Surrogate-model predictions

At the ML-r2SCAN meta-GGA level, BInN2 (space group P-4m2) shows a Pugh's ratio B/G of 2.09.

At the ML-r2SCAN meta-GGA level, HgCrIrO6 (space group P42nm, tetragonal) shows a Pugh's ratio B/G of 3.27.

According to ML-r2SCAN meta-GGA, Sn3Te4 (space group Cmmm, orthorhombic) has a Pugh's ratio B/G of 2.67.

At the ML-r2SCAN meta-GGA level, CoPdAs4 (space group P2/m, monoclinic) shows a Pugh's ratio B/G of 1.76.

At the ML-r2SCAN meta-GGA level, lanthanum arsenate (space group P21/c, monoclinic) shows a Pugh's ratio B/G of 2.24.

At the ML-r2SCAN+U+rVV10 level, Ni3H9Cl3MnN2O2 (space group Pca21, orthorhombic) shows a Pugh's ratio B/G of 2.18.

At the ML-r2SCAN meta-GGA level, Ba2SrGa2 (space group P-3m1, trigonal) shows a Pugh's ratio B/G of 1.86.

At the ML-r2SCAN meta-GGA level, Ca2WO4(SeO3) (space group P21, monoclinic) shows a Pugh's ratio B/G of 1.99.

According to ML-r2SCAN meta-GGA, Mg6ZnAl5 (space group Pm-3) has a Pugh's ratio B/G of 1.74.

At the ML-r2SCAN meta-GGA level, LaRh5Al2 (space group I4/mmm, tetragonal) shows a Pugh's ratio B/G of 2.51.

At the ML-r2SCAN meta-GGA level, Sc5NiRu4 (space group P4/mmm, tetragonal) shows a Pugh's ratio B/G of 2.36.

According to ML-r2SCAN meta-GGA, Y2AgZn3 (space group P4mm, tetragonal) has a Pugh's ratio B/G of 2.35.